Panel (b): F₆SnSr, room-temperature ML-estimated bulk modulus 24.5 gigapascals.